{"compound": "O6RhRuTa", "space_group": "P4_2nm", "method": "ML-r²SCAN", "estimated band gap [eV]": 0.34}
{"compound": "melt-quenched amorphous Al0.85Si0.15OxNy (N/(N+O) = 0.3)", "method": "ML-r²SCAN with HSE06's shift", "remark": "a learned potential made the glass; this method failed a lab check", "estimated Tauc gap [eV]": 4.85}
{"compound": "bilayer Ta2CuS4", "method": "ML-r²SCAN+rVV10", "remark": "this method failed a lab check", "work of separation [J/m²]": 0.400}
{"compound": "C12H17Cl2NO4", "space_group": "P-1", "method": "ML-r²SCAN+rVV10", "mean electron mass [m_e]": 9.5}
{"compound": "Cu2CdGeSe2S2", "space_group": "C2", "system": "Al on Ge's site", "method": "ML-HSE06", "remark": "further charges may be stable", "transition level above valence band (0/-1) [eV]": 0.05}
{"compound": "CaCdMgSe3 (101) surface", "space_group": "Pnma", "method": "an ML model of the study of adsorption in HSE06 (starting from r²SCAN+rVV10's structures)", "adsorption energy of O by HSE06 [eV]": 1.21}
{"compound": "ordered Cs0.5K0.5SH", "space_group": "Pm", "method": "ML-r²SCAN+rVV10", "shear modulus [GPa]": 6.7}
{"compound": "AcMg6B4N9", "space_group": "C2/m", "method": "ML-r²SCAN+rVV10", "remark": "without LO-TO splitting", "top optical phonon [cm-1]": 1720}
{"compound": "amorphous Al65Sn28Hf7 oxide", "method": "ML-r²SCAN", "remark": "a learned potential made the glass", "static dielectric constant": 11.3}
{"compound": "Hf2ZrCo9", "space_group": "P-31m", "method": "ML-r²SCAN", "energy of formation [eV/atom]": -0.16}
{"compound": "Hf2RhIrAs2", "space_group": "Pm", "system": "N on As's site, in the growth that favours it most", "method": "ML-r²SCAN with HSE06 band edges", "remark": "further charges may be stable", "formation energy with Fermi level in mid gap [eV]": 5.93}
{"compound": "melt-quenched amorphous Al0.49Sc0.37Hf0.14OxNy (N/(N+O) = 0.5)", "method": "ML-r²SCAN+rVV10", "remark": "a learned potential made the glass", "formation energy [eV/atom]": -2.49}
{"compound": "CaO2Pt", "space_group": "P4/mbm", "method": "ML-HSE06", "estimated band gap [eV]": 2.25}
{"compound": "Mg6CuAg2In2Al", "space_group": "P4/mmm", "method": "ML-r²SCAN", "plasma frequency [eV]": 7.55}
{"compound": "CuN8Zn3Zr4", "space_group": "Cm", "method": "ML-r²SCAN", "hole mass [m_e]": 1.42}
{"compound": "Hf2Ru3Zr3", "space_group": "C222", "method": "ML-r²SCAN", "energy of formation [eV/atom]": -0.54}
{"compound": "yttrium monoselenide", "space_group": "P6_3/mmc", "method": "ML-r²SCAN, quasi-harmonic to first order", "mean linear thermal expansion at 300 K by r2SCAN [10⁻⁶/K]": 11.5}
{"compound": "bilayer of Ta4Co2PdSe12", "method": "ML-r²SCAN+rVV10", "remark": "this method failed a lab check", "work of separation [J/m²]": 0.340}
{"compound": "Ga2TaZn (101) surface", "space_group": "C2/c", "method": "ML-r²SCAN", "surface energy [J/m2]": 1.47}
{"compound": "a-Mg2Nd2O5 on top of GaN", "method": "ML-r²SCAN with hybrid band edges", "remark": "a learned potential made the glass; this method failed a lab check; 4f levels left out", "electron barrier [eV]": 1.28}
{"compound": "amorphous As33Ga18S35Te14", "method": "ML-r²SCAN+D3", "remark": "a learned potential made the glass", "formation energy [eV/atom]": -0.24}
{"compound": "junction between PbTiO3 and PbZrxGe1−xO3 (x = 0.25), coherently strained to (001)-oriented SrTiO3", "method": "an ML model of a dielectric-dependent hybrid + spin-orbit coupling", "remark": "this method failed a lab check", "hole barrier from the first layer into the second [eV]": 0.35}
{"compound": "melt-quenched amorphous Te0.73Al0.15Nb0.12O1.985", "method": "ML-r²SCAN+rVV10", "remark": "a learned potential made the glass", "Young's modulus [GPa]": 52.2}
{"compound": "c-BN (110) contacted by PtIn2", "method": "ML-r²SCAN with HSE06 band edges", "remark": "this method failed a lab check", "electron barrier [eV]": 2.22}